formula; space group; case; theory; remark; result
W2FeRu5B2; P4/mbm; -; ML-r2SCAN; -; total DOS at the Fermi energy 0.375 per eV per atom
trigonal Zr2N2S; P-3m1; T = 300 K; ML-r2SCAN; -; percentage contribution of four-phonon processes to the scattering of heat-carrying phonons 4.38
tetragonal Y5BiGe2; I4/mcm; -; ML-r2SCAN; -; wavelength at the reflectance minimum 479 nm
Ru2P/AlGaN2(10-10) Schottky junction; -; -; ML-r2SCAN with HSE06 band edges; this method failed a lab check; p-type Schottky barrier 2.40 eV
monoclinic CsTlMnCl4; P21/m; -; ML-r2SCAN+U+rVV10; -; conduction-band density-of-states effective mass 1.65 m₀
hexagonal Pu4AuGaLi2; P-6m2; -; ML-r2SCAN; -; interband part of Im ε(ω) at a photon energy of 1.5 eV 30.8
Zr10C9; P21/c; -; ML-r2SCAN; -; 13 component of the elastic stiffness tensor in Voigt notation 104 GPa
monoclinic Ca7SrPt2O12; C2; -; ML-r2SCAN; -; density of states effective mass of holes 3.44 m₀
Zn2SnSiN4; Pmn21; Te on N's site; ML-r2SCAN with HSE06 band edges; further charges may be stable; donor ionization energy (+1/0) 0.01 eV
triclinic NbCu3Te2S2; P-1; -; ML-r2SCAN; -; electronic polarisability 31.4 Å³ per formula unit
La4MgAl4V2Co2; C2/c; -; ML-r2SCAN; -; best-axis ρλ 28.4 ×10⁻¹⁶ Ω m²
TaW2N5; Pca21; -; ML-r2SCANh; -; ρ 12.1 g cm⁻³
orthorhombic Mg10Pd6Pt9; Fmmm; -; ML-r2SCAN; probably metallic, and in good metals electrons carry most of the heat; κ_min 0.773 W/(m·K)
orthorhombic Cu3CdSbSe5; C2221; -; ML-r2SCAN+rVV10; -; energy of cohesion 3.28 eV atom⁻¹
Ba2Fe5Al5; Amm2; -; ML-r2SCAN; -; interband part of Im ε(ω) at a photon energy of 5 eV 6.30
Y6In2CuSi9Pd3; I4/mmm; -; ML-r2SCAN; probably metallic, and in good metals electrons carry most of the heat; κ_min 0.91 W/(m·K)